Approximate values: calculated results with some random noise added.

Here the (1−/2−) defect level above the top of the valence band for the Ge_Si-O_i associate in alpha-quartz silica (P3221, no. 154) is given by approximate DFT-r2SCAN as about 3.53 eV.
The approximate DFT-r2SCAN work per unit area to separate the interface without relaxation for crystalline Nb3VN4 on amorphous HfO2 with 7 O/nm² between them (remark: a learned potential made the glass) is 4.35 J m⁻².
For the segregation energy from bulk AlAs for P in place of As at the interface of AlAs on GaAs(001) (0.78×10¹⁴ per cm²), the approximate DFT-r2SCAN value is 0.0 eV.
In this work, the segregation energy from bulk GaAs for substitutional S on the As site at the Al0.5Ga0.5As/GaAs(001) interface (incorporated dose: 0.78x10^14 at/cm2) at the approximate DFT-r2SCAN level is about -0.16 eV.
According to approximate DFT-HSE06, the binding energy of the complex (neutral pair from neutral constituents, positive = bound) for the F_O-N_O associate in C-type scandia equals 3.44 eV.
For the Lu_Hf-F_i associate in monoclinic hafnia (P21/c, no. 14) (remark: the host may rearrange around Lu_Hf–F_i(-1); Lu_Hf–F_i can rearrange into a lower defect), the (1−/2−) defect level above the top of the valence band at the approximate PBE0 level of theory is about 1.98 eV.
Approximate HSE06+SOC predicts the hole barrier from Si0.5Ge0.5 into Si for the SiGe (Ge content 50%)/silicon interface on Si0.75Ge0.25(001) to be about 0.23 eV.
Checked the approximate DFT-HSE06 three-dimensional migration energy for Be migration by the interstitial mechanism in SiGe (F-43m, ordered zinc-blende, charge +2) and got about 0.0 eV.
Approximate DFT-HSE06 puts the (2−/4−) defect level above the top of the valence band for the Sr_Hf-V_O associate in HfZrO4 (HZO) (Pc, no. 7, alloy in an ordered configuration) at 5.62 eV.
The approximate DFT-r2SCAN result for the free energy of solute segregation to grain boundaries of C-doped W at 700 K is -3.2 eV.
The minimum segregation energy for Zr-doped Pd at 850 K, according to approximate DFT-r2SCAN, is -0.28 eV.
